A fitted model's guesses for possibly hypothetical materials (not first-principles results).

With ML-r2SCAN meta-GGA, we obtain for the Ta-Pt-Al compound TaPtAl in F-43m, no. 216 a vibrational free energy (1000 K) of -353 meV/atom. Calculations on Au3GeP7 in P21/m with ML-r2SCAN meta-GGA yield a vibrational free energy (1000 K) of -340 meV/atom.